- HfPd9Ag2 (P4/mmm): ML-r²SCAN plasma frequency 4.15 eV